These calculated values have been blurred a little, so none is exact.

For the trap depth Ec − Et (-/2-) for a silicon–scandium defect pair (SiHf–ScHf) in monoclinic hafnium oxide (P2_1/c), the approximate HSE06 value is 1.0 eV.
Within approximate r2SCAN, the ΔE_seg (Si0.5Ge0.5 bulk → interface) for F_i at the Si0.5Ge0.5/Ge(001) heterointerface (0.78 × 10¹⁴ atoms per square centimeter) (remark: the alloy is an ordered stand-in) comes to -0.17 eV.
Checked the approximate r2SCAN upper-bound estimate of the (0 0 1) in-plane migration energy barrier for Pt_i diffusion in ordered crystalline IGZO (charge state +2) and got about 2.62 eV.
For a vacancy–carbon defect pair (VB–CN) in c-boron nitride (remark: C_N–v_B can rearrange into a lower defect), approximate HSE06 gives the binding energy (> 0 is attractive) for neutral defects as 1.88 eV.
Result for P on N's site next to interstitial N in wurtzite GaN (P63mc), approximate HSE06 level, trap level Et − Ev (0/-): 3.0 eV.
Modelling C2/m SrBi2O4(100) on I41/amd TiO2(101) with approximate r2SCAN+rVV10 with HSE06 band edges, one finds that the conduction band discontinuity ΔEc (positive if higher in SrBi2O4) is 0.57 eV.
With the approximate HSE06+SOC functional, the valence band discontinuity ΔEv (positive if higher in In0.875Ga0.125Sb) for In0.875Ga0.125Sb/In0.9375Al0.0625Sb on InSb(001) (remark: a layer has next to no gap) works out to about 0.10 eV.
The value we adopt for the approximate r2SCAN ΔE_seg (Si0.75Ge0.25 bulk → interface) of interstitial oxygen at the interface of silicon grown on (001)-oriented Si0.75Ge0.25 (0.83 × 10¹⁴ atoms per square centimeter) (remark: the alloy is an ordered stand-in; a nearly equal site gives another shift) is about 0.0 eV.
For the grain boundary segregation free energy for B-doped Ta at 550 K, the approximate r2SCAN value is -3.0 eV.
When Li_i at the Si0.5Ge0.5/Ge(001) heterointerface (1.55 × 10¹⁴ atoms per square centimeter) (remark: the alloy is an ordered stand-in) is treated with approximate r2SCAN, the ΔE_seg (Si0.5Ge0.5 bulk → interface) is about 0.1 eV.
Result for the tetragonal AgAlS2(101)/orthorhombic BaTiO3(010) interface, approximate r2SCAN+rVV10 with HSE06 band edges level, valence band discontinuity ΔEv (positive if higher in AgAlS2): 2.54 eV.
Based on approximate r2SCAN+rVV10, the unrelaxed work of adhesion for the HfTe2/ZrS2 monolayer junction is estimated at about 0.42 J/m2.
The approximate HSE06 functional places the trap level Et − Ev (-/2-) for Mg on Hf's site next to a vacancy of O in HfO2 (Pca21) at about 5.09 eV.
The approximate r2SCAN (VASP, on a learned potential's structure, cutoff ev: 450, mesh ang: 32) number for the segregation energy per point defect of a Σ5(310) grain boundary in Ir with S for its roomy atom is -2.1 eV.
For a vacancy–aluminum defect pair (VC–AlSi) in 4H-silicon carbide (P6_3mc), the trap level Et − Ev (0/-) expected from approximate r2SCAN is 1.4 eV.
Property: energy at the substitutional site in the seventh Ge atomic layer relative to the main interface site; system: Al substituting for Ge at the interface between GaAs and the Ge(001) substrate (1.55 × 10¹⁴ atoms per square centimeter); approximate r2SCAN value: about 0.7 eV.
